A machine-learned model estimated all of the following values to approximate the stated functional; they are not calculations or measurements. Some random noise has been added.

Here the work of separation for Al(111) in contact with LaB6(111) (calcium hexaboride structure) across an interface containing 11.2 F atoms per square nanometre (remark: this method has passed no lab check, and failed one on pairs that react) is given by estimated r2SCAN+rVV10 as 0.8 J/m2.
[estimated r2SCAN+rVV10] The relaxed work of adhesion for the Ta(110)/LiYF4(101) (scheelite structure) stack with 1.2e15 atoms/cm² of B between the layers (remark: this method failed a lab check: a work of adhesion's change between two substrates) is about 0.59 J/m2.
The interfacial dopant segregation energy obtained with estimated r2SCAN for the Mo_i defect at the junction of Cu3Se2 and Si(001) (remark: an idealized interface) is about -1.38 eV.
The entry for the B interstitial at the junction of YGa2 and Si(001) (remark: an idealized interface) records the estimated r2SCAN interfacial segregation energy (energy at the preferred interface site, taking the semiconductor interior as zero) as -3.76 eV.
The estimated r2SCAN segregation energy (energy change on moving the dopant from inside the semiconductor to its most stable interface site) for As substituting for Si at the boundary between Si(111) and a film of Sn (remark: an idealized interface) is about -1.0 eV.
For reference, the estimated r2SCAN segregation energy (minimum dopant energy over interface sites minus its energy within the semiconductor) for one vanadium atom in an interstitial position at the interface between TiAl2 (relaxed from COD 1528043) and Si(110) (remark: an idealized interface) is -2.5 eV.
In the case of the H interstitial at the buried interface of Os-covered SiGe(001) (remark: an idealized interface), the interface segregation energy from estimated r2SCAN is -1.4 eV.
We report the estimated r2SCAN minimum segregation energy (interface minus semiconductor interior, at the most favourable site) for S at a site normally held by Si at the interface of amorphous Ga2O3 on Si(001) (remark: an idealized interface; a learned potential made the glass) as about -1.4 eV.
For the nearest-neighbour pair of substitutional Sc on the Al site and one H atom in place of a host As atom in zinc-blende AlAs, the neutral-pair binding energy expected from estimated HSE06 is about 0.7 eV.
Estimated HSE06 | the nearest-neighbour pair of the Ti_i defect and one Pt atom in an interstitial position in zinc-blende GaP | neutral complex binding energy | about 1.2 eV
Using estimated r2SCAN, we find that the best-site segregation energy (interface minus semiconductor interior) for amorphous La2O3 on Ge(001) with a single Na interstitial at the interface (remark: an idealized interface; a learned potential made the glass) is -2.6 eV.
At the estimated HSE06 level, the binding energy (cost of moving the two defects far apart, all species neutral) for a pair of adjacent defects in GeO2 (P3121) comprising one Au atom in place of a host Ge atom and Bi occupying one O site is 4.42 eV.
Result for Ga occupying one Si site in the interfacial region of HfSi (FeB type)/SiGe(001) (remark: an idealized interface), estimated r2SCAN level, bulk-to-interface segregation energy: -0.2 eV.
Estimated HSE06 predicts the incremental binding energy (separate cluster and interstitial minus the combined complex, all neutral) for an extra Nb atom between lattice sites trapped by a vacancy with three S on neighbouring lattice sites in Si (Fd-3m) to be 1.24 eV.
Estimated HSE06 | a defect pair in SiGe, ordered as zinc blende (the real alloy is random) with an interstitial C atom next to P occupying one Si site | neutral-pair binding energy | about 0.85 eV
Estimated r2SCAN relaxed separation work (lower of the values for leaving the impurity on the film or on the substrate) for the interface between Mo(110) and Sr-ended orthorhombic perovskite-type SrZrO3(101) containing 1.2e15 Si atoms per square centimetre (remark: not checked against measurements): about 0.96 J/m².
If estimated r2SCAN is used for substitutional Te on the Si site at the Si(001) face beneath a layer of Tl (remark: an idealized interface), the resulting minimum segregation energy (interface minus semiconductor interior, at the most favourable site) is -2.52 eV.
